Machine-learning estimates, not calculations

{"compound": "alpha-Al2O3", "system": "one Li atom in place of a host Al atom adjacent to a single Li interstitial", "method": "ML-estimated HSE06", "pair binding energy (Li_Al(0) + Li_i(+1) → Li_Al–Li_i(+1)) [eV]": 0.79}
{"compound": "Ga2O3", "space_group": "C2/m", "system": "Ta_int in charge state +4, β-phase", "method": "ML-predicted r2SCAN", "rate-limiting migration barrier [eV]": 1.39}
{"compound": "zinc-blende InP", "system": "sodium atom occupying an indium site next to silicon at an indium site", "method": "ML-HSE06", "remark": "shallow levels aren't counted", "0/-1 transition level relative to the CBM (downward) [eV]": 1.14}
{"compound": "wurtzite BeO", "system": "missing oxygen atom next to an extra, interstitial potassium atom", "method": "estimated HSE06", "remark": "shallow levels aren't counted", "+3/+1 level below the conduction band minimum [eV]": 6.59}
{"compound": "In2O3", "space_group": "Ia-3", "system": "N migration by the vacancy mechanism, bixbyite, on O's site, paired with a vacancy of O, charge -1", "method": "ML-r2SCAN", "long-range migration barrier [eV]": 2.36}
{"compound": "HfO2", "space_group": "Pca21", "system": "vacancy on the O sublattice immediately neighbouring the Mo-on-Hf substitution", "method": "estimated HSE06", "remark": "shallow levels aren't counted", "+1/0 transition level relative to the CBM (downward) [eV]": 2.46}
{"compound": "wurtzite AlN", "system": "Lu on Al's site next to Ti on Al's site", "method": "estimated HSE06", "binding energy for E_F pinned at the conduction band's bottom [eV]": 0.29}
{"compound": "cubic Sc2O3", "space_group": "Ia-3", "system": "extra, interstitial Li atom paired with interstitial Li", "method": "ML-estimated HSE06", "reaction energy gain for Li_i(+1) + Li_i(+1) → Li_i–Li_i(+2) [eV]": -0.12}
{"compound": "zinc-blende BAs", "system": "Br atom at an interstitial site with charge -1", "method": "ML-estimated HSE06", "migration energy [eV]": 1.61}
{"compound": "diamond cubic Si", "system": "Ca_Si-Ge_Si complex", "method": "ML-estimated HSE06", "remark": "shallow levels aren't counted", "transition level above valence band (+1/0) [eV]": 0.2}
{"compound": "zircon, ZrSiO4", "system": "Zn at a Si site paired with a Zr vacancy", "method": "surrogate HSE06", "binding energy of the -5 complex [eV]": -0.92}
{"compound": "3C-GaP", "system": "substitutional C on the P site next to an interstitial Cr atom", "method": "surrogate HSE06", "remark": "shallow levels aren't counted", "transition level above valence band (+1/0) [eV]": 0.65}
{"compound": "rutile SnO2", "system": "Fe_Sn substitution next to a Zn atom occupying a Sn site", "method": "ML-predicted HSE06", "binding energy of the pair in charge state -1 [eV]": 0.95}
{"compound": "rutile GeO2", "space_group": "P42/mnm", "system": "Ti on Ge's site next to interstitial C", "method": "ML-HSE06", "remark": "shallow levels aren't counted", "transition level for +2/+1 relative to the VBM [eV]": 2.11}
{"compound": "beta-Si3N4", "space_group": "P63/m", "system": "first-neighbour pair formed by B substituting for Si and C substituting for N", "method": "estimated HSE06", "pair binding energy (B_Si(-1) + C_N(+1) → B_Si–C_N(0)) [eV]": 1.58}
{"compound": "rutile (TiO2)", "system": "Ca_Ti-Sc_Ti pair", "method": "ML-HSE06", "binding energy (attraction positive) for Ca_Ti(0) + Sc_Ti(0) → Ca_Ti–Sc_Ti(0) [eV]": 0.4}
{"compound": "zinc-blende GaAs", "system": "Re on Ga's site next to interstitial N", "method": "ML-predicted HSE06", "binding energy (positive if they attract) (Re_Ga(0) + N_i(0) → Re_Ga–N_i(0)) [eV]": 0.98}
{"compound": "ZnTe", "space_group": "F-43m", "system": "first-neighbour pair formed by one K atom in place of a host Zn atom and an extra Te atom between lattice sites", "method": "surrogate HSE06", "remark": "shallow levels aren't counted", "+1/0 level, VBM-referenced [eV]": 0.53}
{"compound": "zinc-blende AlAs", "system": "Cu_i defect and the In_Al substitutional defect on neighbouring sites", "method": "ML-estimated HSE06", "remark": "shallow levels aren't counted", "+1/-1 level below the conduction band minimum [eV]": 0.16}
{"compound": "α-quartz SiO2", "system": "Sr at a site normally held by Si directly beside the C_O substitutional defect", "method": "estimated HSE06", "remark": "shallow levels aren't counted", "transition level above valence band (-1/-2) [eV]": 5.78}
{"compound": "wurtzite GaN", "space_group": "P63mc", "system": "nearest-neighbor pair of a Co_i interstitial and a Ge_Ga substitution", "method": "ML-HSE06", "remark": "shallow levels aren't counted", "(+2/0) level measured from the valence band maximum [eV]": 3.11}
{"compound": "2H-MoS2", "space_group": "P63/mmc", "system": "F interstitial and Al on the Mo sublattice on neighbouring sites", "method": "surrogate HSE06", "binding energy with pair and constituents neutral [eV]": 0.36}
{"compound": "4H-SiC", "space_group": "P63mc", "system": "one Sc atom in place of a host Si atom directly beside the Y_Si substitutional defect", "method": "ML-predicted HSE06", "remark": "shallow levels aren't counted", "(+1/0) level measured from the valence band maximum [eV]": 0.1}
{"compound": "bulk 2H-WS2", "system": "nearest-neighbor pair of an O_S substitution and B on the W site", "method": "estimated HSE06", "remark": "shallow levels aren't counted", "E(-1/-2) − E_VBM [eV]": 0.65}